{"formula": "β-Al0.75In0.25GaO3/β-Al0.5In0.25Ga1.25O3 interface grown on β-Al0.25In0.25Ga1.5O3(010)", "xc": "an ML model of a dielectric-dependent hybrid + spin-orbit coupling", "remark": "this method failed a lab check", "barrier height for holes going from β-Al0.75In0.25GaO3 to β-Al0.5In0.25Ga1.25O3 [eV]": -0.1}